# ML estimates (not first-principles results)

Task: estimate the ML-r²SCAN result for Ba2Mg in P4/mmm, #123.
Answer: interband part of Im ε(ω) at a photon energy of 1.25 eV 16.4